At the ML-r²SCAN level, a stack with a mixed oxide of promethium (50%) and samarium (50%) between amorphous SiO<sub>2</sub> and amorphous HfO<sub>2</sub> at a coverage of 10.9×10¹⁴ cations/cm² (remark: a learned potential made the glass; this method failed a lab check; the HfO2 is largely crystalline) shows a change in threshold voltage of -0.530 V.
According to ML-r²SCAN, the (010) surface of Al2Si2O7 (space group P-1) has a VBM depth below vacuum of 7.71 eV.
At the ML-r2SCAN+rVV10 level, Al (001)/ruthenium diboride-type RuB<sub>2</sub> (210) (remark: this method failed a lab check) shows a W<sub>sep</sub> of 2.87 J m-2.
At the ML-r²SCAN level, La2NbO4 (space group P2/m) shows an estimated bandgap energy of 0.00 eV.
At the ML-RPBE level, the (01-18) surface of In8Pb2Sn (space group R-3m) shows an energy of adsorption of COOH (GGA-RPBE) of 0.19 eV.
At the ML-r2SCAN+rVV10 level, Cu (111)/1L ZrS<sub>2</sub> shows a work of adhesion W<sub>adh</sub> for rigid separation of 1.16 J m-2.
At the ML-r2SCAN+rVV10 with HSE06 band edges level, CdSnP<sub>2</sub> (110)/Cu<sub>3</sub>TaSe<sub>4</sub> (110) shows a barrier height for holes going from CdSnP<sub>2</sub> to Cu<sub>3</sub>TaSe<sub>4</sub> of 0.06 eV.
At the ML-r2SCAN+rVV10 level, SnRu<sub>2</sub>Se<sub>4</sub> (space group Pnma, No. 62) shows an estimated bandgap energy of 0.07 eV.
At the ML-HSE06 level, Rb<sub>2</sub>TlGaO<sub>4</sub> (space group I-4, No. 82) shows an estimated bandgap energy of 2.82 eV.
According to ML-r²SCAN, La<sub>3</sub>Pt<sub>8</sub>Au (space group R3m, No. 160) has a formation energy from the elements of -1.01 eV atom⁻¹.
According to ML-r2SCAN+rVV10, LaAsSe<sub>3</sub> (space group Pna2<sub>1</sub>, No. 33) (temperature: 300) has a κ<sub>L</sub> (avg., isotopically pure, 300 K, r2SCAN-BTE) of 0.87 W/(m·K).
According to ML-r²SCAN, Mg<sub>3</sub>WO<sub>6</sub> (space group P2<sub>1</sub>/c, No. 14) has an effective mass of holes of 4.0 m₀.
According to ML-r²SCAN, a crystalline PtWN<sub>2</sub> gate on a-ZrO<sub>2</sub> (remark: a learned potential made the glass; this method failed a lab check) has an effective metal work function of 4.45 eV.
At the ML-r²SCAN level, La<sub>6</sub>Ru<sub>2</sub>MoPt (space group R3, No. 146) shows a plasma energy of 2.07 eV.
At the ML-r2SCAN+rVV10 level, Pb (100)/1L PtTe<sub>2</sub> shows a work of adhesion W<sub>adh</sub> for rigid separation of 0.49 J m-2.
At the ML-r2SCAN+rVV10 with HSE06 band edges level, a TiAlN<sub>2</sub> (001) [rock salt (100)]/cubic C (110) stack (remark: this method failed a lab check) shows a barrier height Φ<sub>Bn</sub> of 4.34 eV.